Machine-learning estimates, not calculations

At the ML-predicted r2SCAN+rVV10 level, the TiAl(101)/LaGaO3(010) (orthorhombic perovskite structure) interface (remark: this method failed a lab check: a work of adhesion's change between two substrates) shows an ideal work of separation of 2.9 J/m^2.

According to ML-predicted r2SCAN+rVV10, Mo3Ge(100)/InF3(10-14) (remark: this method failed a lab check: work of separation) has an ideal work of separation of 2 J/m^2.

At the ML-predicted r2SCAN+rVV10 level, V3B4(112)/TiSi2(001) (Fddd) shows an ideal work of separation of 3.9 J/m^2.

At the ML-predicted r2SCAN+rVV10 level, MoP(0001)/Ni3Si(110) shows an ideal work of separation of 4.8 J/m^2.

According to ML-predicted r2SCAN+rVV10, ZrGe2(010)/InSbS3(001) (remark: this method failed a lab check: work of separation) has an ideal work of separation of 1.6 J/m^2.

According to ML-predicted r2SCAN+rVV10, FeSi(100)/ZnSe(110) has an ideal work of separation of 1.3 J/m^2.

At the ML-predicted r2SCAN+rVV10 level, ZrNi3(0001)/B6O(10-11) (remark: this method failed a lab check: work of separation) shows an ideal work of separation of 3.9 J/m^2.

At the ML-predicted r2SCAN+rVV10 level, Ni2In3(10-10)/Hf(10-10) shows an ideal work of separation of 3.5 J/m^2.